{"compound": "monoclinic Na2ZnSiRu2P2", "space_group": "No. 5", "method": "ML-r2SCAN shifted to the HSE06 gap", "direct-transition absorption coefficient α(589 nm) [per μm]": 35.0}
{"compound": "triclinic LiMnV(PO4)2F2", "space_group": "No. 2", "method": "ML-r2SCAN+U", "F_vib including zero-point energy at 200 K [meV per atom]": 76.2}
{"compound": "tetragonal Ni6Al2C (nickel aluminum carbide)", "space_group": "No. 137", "method": "ML-r2SCAN", "ε″ (interband, 1.25 eV)": 32.4}
{"compound": "triclinic KScHBP2O9", "space_group": "No. 2", "method": "ML-r2SCAN", "energy offset between the first and second valence bands [eV]": 0.011}
{"compound": "tetragonal Ac2NTe", "space_group": "No. 129", "method": "ML-r2SCAN", "lowest plasmon energy [eV]": 5.1}
{"compound": "tetragonal Ag2ZnGeTe4", "space_group": "No. 82", "system": "neutral Te vacancy", "method": "ML-r2SCAN+rVV10", "total magnetic moment change ΔM upon vacancy formation [μ_B]": 0.000}
{"compound": "Ba5Al2Si3O14", "space_group": "C2/c", "system": "(10-1) surface", "method": "ML-r2SCAN", "predicted band gap at the surface [eV]": 3.99}
{"compound": "orthorhombic Mg-Ag-Ga compound Mg2AgGa3", "space_group": "No. 25", "method": "ML-r2SCAN", "plasmonic figure of merit −ε′/ε″ at 633 nm": 0.56}